* Mg₂Ge₂SbP₃(101̄) slab in C2, no. 5: ML-r²SCAN+rVV10 ionization potential (IP) 5.23 eV